Machine-learning estimates for real and hypothetical materials (not first-principles results)

Fe11Co2Pt3 in Pm-3m by ML-r2SCAN -> shear modulus 83 GPa
CsAlP2O7 in Pmm2 by ML-r2SCAN+U -> shear modulus 43 GPa